These calculated values have been blurred a little, so none is exact.

For reference, the approximate HSE06 hybrid DFT segregation energy from bulk Si₀.₇₅Ge₀.₂₅ for In in place of Ge or Si at the interface of Si0.75Ge0.25 on Si(110) (1.19×10¹⁴ per cm²) (remark: the alloy is an ordered stand-in) is about 0.00 eV.
Note on interstitial Fe (Feᵢ) diffusion in hexagonal BN (P6₃/mmc, hexagonal, hexagonal, charge state 0, unpaired electrons: 2): migration barrier in the (0 0 1) plane with approximate HSE06 hybrid DFT is about 0.57 eV.
For reference, the approximate r²SCAN+rVV10 with HSE06 band edges barrier height for electrons going from GeTe to CuGaS₂ for I-42d CuGaS2(110) on R3m GeTe(11-20) is 0.4 eV.
Question: For In0.8125Ga0.1875Sb/CdTe on InSb(110) (remark: a layer has next to no gap; this method failed a lab check: barrier for electrons), what is the barrier height for electrons going from In₀.₈₁₂₅Ga₀.₁₈₇₅Sb to CdTe in approximate HSE06 + SOC? Answer: about 0.46 eV.
For C in place of Ge or Si at the interface of Ge on Si(111) (1.95×10¹⁴ per cm²), the E(impurity at interface) − E(impurity in bulk Si) at the approximate HSE06 hybrid DFT level of theory is -0.01 eV.
With approximate r²SCAN (Ansatz, on VASP's structure, k points: 4), the energy change on segregation from the bulk for Sn for Ge in plane 2 (site 4, with 1 Ti, 3 Ge and 1 Si as neighbours) at a contact of amorphous Ti0.33(Si,Ge)0.67 on Si0.5Ge0.5, sample 4 is about 0.11 eV.
According to approximate HSE06 + SOC, the barrier height for holes going from Cd₀.₈₇₅Mg₀.₁₂₅S₀.₅Se₀.₅ to ZnTe for Cd0.875Mg0.125S0.5Se0.5/ZnTe on ZnTe(001) equals about -1.06 eV.
The metastable transition level ε(0/−1) measured from the VBM for the Ca-Ti pair (Ca_Hf–Ti_Hf) in monoclinic HfO₂ (remark: the host may rearrange around Ca_Hf–Ti_Hf(0)), according to approximate HSE06 hybrid DFT, is 1.4 eV.
We report the approximate r2SCAN meta-GGA pairing energy for S_O⁺² + W_Hf⁺² ⇌ (S_O–W_Hf)⁺⁴ (positive = bound) for the S-W pair (S_O–W_Hf) in monoclinic HfO₂ (P2₁/c, monoclinic) (remark: a level of S_O–W_Hf may be missing) as -0.6 eV.
For Al0.8125Ga0.1875As/AlAs0.625P0.375 on GaAs(110), approximate HSE06 + SOC gives the barrier height for holes going from Al₀.₈₁₂₅Ga₀.₁₈₇₅As to AlAs₀.₆₂₅P₀.₃₇₅ as about 0.42 eV.
In the approximate r2SCAN meta-GGA description of P_As at the In₀.₅Al₀.₅As/In₀.₅Ga₀.₅As(001) interface (impurity sheet density 0.72×10¹⁴ cm⁻²), the band offset shift (In₀.₅Al₀.₅As − In₀.₅Ga₀.₅As) is 0.00 eV.
Note that the approximate HSE06 + SOC barrier height for holes going from Mg₀.₃₁₂₅Zn₀.₆₈₇₅O to ZnO for a MgₓZn₁₋ₓO (x = 0.3125)/ZnO heterostructure on ZnO(0001) (remark: this method failed a lab check: barrier for holes) is -0.43 eV.
Property: barrier height for holes going from In₀.₂₅Ga₀.₇₅N to GaN; system: the interface of In0.25Ga0.75N on GaN(0001); approximate HSE06 hybrid DFT value: about 0.3 eV.
Here the change in electron Schottky barrier height for antimony replacing silicon at site 1 (surrounded by 3 Ti and 3 Si) in atomic plane 1 of sample 11 of an amorphous Ti₀.₅₀Si₀.₅₀ contact on silicon is given by approximate r²SCAN (Ansatz, unrelaxed, spin orbit: False) as about 0.06 eV.
Density functional theory with approximate r²SCAN+rVV10 with HSE06 band edges puts the barrier height for electrons going from Cs₂SnCl₆ to Sr₂Sn for a Sr₂Sn (100)/Cs₂SnCl₆ (100) junction at about -1.04 eV.
Question: For GaW on amorphous SiO2 (remark: a learned potential made the glass), what is the unrelaxed interfacial separation energy per unit area in approximate r2SCAN meta-GGA? Answer: 0.20 J/m^2.
At the approximate r2SCAN meta-GGA level, the site energy when replacing germanium in the second atomic layer of Si₀.₇₅Ge₀.₂₅, with the main interface site taken as zero for substitutional Te on Ge or Si sites at the Si₀.₇₅Ge₀.₂₅/Si(001) interface (impurity sheet density 1.69×10¹⁴ cm⁻²) (remark: the alloy is an ordered stand-in) is 0.06 eV.
The pairing energy for neutral pair from neutral constituents (positive = bound) obtained with approximate HSE06 hybrid DFT for Ca on Al's site next to Mg on Al's site in wurtzite AlN (P63mc) is about 0.58 eV.
